The numbers that follow are not calculations or measurements: all are machine-learned estimates of what the specified method would give. Some random noise has been added.

The ML-DFT-r2SCAN value of the segregation energy (energy change on moving the dopant from inside the semiconductor to its most stable interface site) for boron at an interstitial site at the interface of a-Al₂Hf₂O₇ on Si (100) (remark: an idealized interface; a learned potential made the glass) is about -1.3 eV.
Turning to the C_i defect at the interface between Pt₂Ge and Si (111) (remark: an idealized interface), the ML-DFT-r2SCAN segregation energy (dopant energy at the best interface site minus that inside the semiconductor) amounts to -1.7 eV.
Going by ML-DFT-r2SCAN, the bulk-to-interface segregation energy for an interstitial carbon atom at the SiGe (110) face beneath a layer of NbPt₂ (relaxed from COD 1523673) (remark: an idealized interface) should be about -1.0 eV.
For the nitrogen interstitial at the interface of Si (100) with an overlayer of Ta₂Si (CuAl2 type) (remark: an idealized interface), the ML-DFT-r2SCAN dopant segregation energy (best interface site relative to the semiconductor interior, negative if the interface is preferred) is -1.70 eV.
The short answer is that the ML-DFT-r2SCAN interface segregation energy (lowest-energy interface site minus semiconductor bulk site) for the As_Si substitutional defect located at the Si (100)/Zr₂Cu boundary (remark: an idealized interface) is -1.3 eV.
System: an extra iron atom between lattice sites at the interface of Si (110) with an overlayer of Hf₅Ge₃ (remark: an idealized interface); functional: ML-DFT-r2SCAN; best-site segregation energy (interface minus semiconductor interior): -2.5 eV.
If you need the dopant segregation energy (positive if the dopant prefers the semiconductor interior to every interface site) for aluminum on a host lattice site at the ZrMo₂ (relaxed from COD 1522745)/Si (111) interface (remark: an idealized interface), ML-DFT-r2SCAN gives about -1.55 eV.
For carbon at a site normally held by Si at the interface that Si (100) forms with a-HfTiO₄ (remark: an idealized interface; a learned potential made the glass), the ML-DFT-r2SCAN segregation energy per atom (most stable interface position minus a position inside the semiconductor) is -0.8 eV.
For the VCoSi (relaxed from COD 8102916)/Si (111) interface with interstitial nitrogen (remark: an idealized interface), the ML-DFT-r2SCAN interface segregation energy (referenced to the dopant inside the semiconductor, negative if the best interface site attracts it) is about -1.6 eV.
If you need the interfacial segregation energy (energy at the preferred interface site, taking the semiconductor interior as zero) for a single lithium interstitial at the interface of PtSi on Ge (110) (remark: an idealized interface), ML-DFT-r2SCAN gives -1.1 eV.
At the ML-DFT-r2SCAN level, the best-site segregation energy for sulfur at a site normally held by Ge at an interface site in the ScSi (CrB type)/Ge (100) stack (remark: an idealized interface) is -3.5 eV.
With exchange and correlation described by ML-DFT-r2SCAN, the segregation energy per dopant atom for the Nb₂Se (relaxed from COD 2106860)/Si (100) interface with an extra ruthenium atom between lattice sites (remark: an idealized interface) is about -0.89 eV.
